Task: estimate the ML-r²SCAN+rVV10 result for Ni₆Te₁₆IrRh (space group P-6).
Answer: unscreened plasma energy (minimum over polarisation directions) 2.41 eV